Surrogate-model predictions

estimated HSE06 predicts that a nearest-neighbor pair of bromine substituting for oxygen and silver on the germanium site in alpha-quartz GeO2 (space group P3121) (remark: shallow levels aren't counted) has a transition level for 0/-1 relative to the VBM of 2.63 eV. ML-estimated HSE06 predicts that the Ag-on-Sn substitution immediately neighbouring the F_i defect in rutile SnO2 has a binding energy of the pair in charge state -2 of 0.5 eV. ML-estimated HSE06 gives B at an Al site paired with an extra, interstitial Cu atom in α-Al2O3 (remark: shallow levels aren't counted) a ε(0/-1) referenced to the valence band edge of 6.39 eV. ML-HSE06 gives Pt on the Si sublattice adjacent to an interstitial Fe atom in diamond cubic Si (space group Fd-3m) a reaction energy gain for Pt_Si(0) + Fe_i(0) → Pt_Si–Fe_i(0) of 0.99 eV. surrogate HSE06 predicts that La replacing a Mg atom paired with a Zr atom occupying a Mg site in rock-salt MgO has a E_B (neutral) of 0.62 eV. ML-predicted HSE06 gives a complex of an O_N substitution and interstitial lithium in wurtzite GaN a reaction energy gain for O_N(+1) + Li_i(+1) → O_N–Li_i(+2) of -0.55 eV. ML-HSE06 gives the 1NN complex of H at an interstitial site with one Mn atom in an interstitial position in tungstenite (WS2) (space group P63/mmc) (remark: shallow levels aren't counted) a thermodynamic +1/0 level above the valence band of 1.04 eV. ML-HSE06 predicts that the 1NN complex of a single C atom replacing Sb with substitutional Ca on the Ga site in zinc-blende GaSb (space group F-43m) has a Fermi-level-dependent binding energy at the conduction band's bottom of 0.31 eV. ML-estimated HSE06 predicts that Ag on Ga's site next to In on Ga's site in β-Ga2O3 (space group C2/m) has a E_B (neutral) of 0.03 eV. surrogate HSE06 gives Ru(i) in charge state +1 in CdTe (space group F-43m) (zinc-blende) a diffusion barrier of 0.72 eV. estimated HSE06 gives the 1NN complex of the Ni interstitial with the Sr_Ga substitutional defect in 3C-GaP a defect-pair binding energy for Sr_Ga(0) + Ni_i(+1) → Sr_Ga–Ni_i(+1) of 0.91 eV. surrogate HSE06 gives a complex of substitutional F on the N sublattice and Si on the B site in h-BN a complex binding energy for total charge +1 of 2.89 eV. estimated r2SCAN predicts that P interstitial, q = -1 in ZnO (wurtzite) has an energy barrier for diffusion (excluding formation) of 1.16 eV. surrogate HSE06 gives S substituting for F in the first coordination shell of S at a site normally held by F in CaF2 (space group Fm-3m) (remark: shallow levels aren't counted) a (+1/0) level measured from the valence band maximum of 4.26 eV. ML-estimated HSE06 gives the first-neighbour pair formed by the C_Hf substitutional defect and Ta substituting for Hf in baddeleyite-type HfO2 a charge-conserving binding energy for C_Hf(-4) + Ta_Hf(-1) → C_Hf–Ta_Hf(-5) of 0.51 eV. ML-HSE06 gives the nearest-neighbour pair of substitutional Cu on the Ce site and As at a site normally held by Ce in fluorite CeO2 an association energy for As_Ce(+2) + Cu_Ce(+1) → As_Ce–Cu_Ce(+3) of 0.55 eV. estimated r2SCAN gives Y on Ti moving with a neighbouring V_Ti with charge -5 in anatase TiO2 a diffusion barrier of 2.28 eV. ML-estimated HSE06 predicts that the P_Si-Sn_Hf complex in HfSiO4 (space group I41/amd) has an energy gain upon P_Si(-3) + Sn_Hf(-2) → P_Si–Sn_Hf(-5) of -0.8 eV. ML-HSE06 predicts that a complex of one Be atom in place of a host Ga atom and a single Na interstitial at nearest-neighbour separation in zinc-blende GaAs has an energy lowering upon pairing, Be_Ga(-1) + Na_i(+1) → Be_Ga–Na_i(0) of 0.34 eV. ML-predicted HSE06 predicts that substitutional Cl on the O site in the first coordination shell of F occupying one O site in wurtzite BeO has a binding energy (attraction positive) for Cl_O(+1) + F_O(+1) → Cl_O–F_O(+2) of -0.45 eV. ML-predicted r2SCAN predicts that Ru_int carrying total charge +2 in garnet Y3Al5O12 has a migration barrier of 1.43 eV. ML-predicted r2SCAN predicts that F interstitial with charge +1 in ZnTe (zinc-blende) has a rate-limiting migration barrier of 0.74 eV. ML-estimated HSE06 predicts that substitutional aluminum on the scandium sublattice paired with interstitial manganese in cubic Sc2O3 (space group Ia-3) (remark: shallow levels aren't counted) has a location of ε(+3/+2) above the valence band edge of 1.93 eV. ML-estimated DFT-HSE06 gives Fe on Si's site next to interstitial vanadium (V, which isn't a vacancy) in alpha-quartz SiO2 (space group P3221) a binding energy (positive if they attract) (Fe_Si(-1) + vanadium_i(+2) → Fe_Si–vanadium_i(+1)) of 3.04 eV.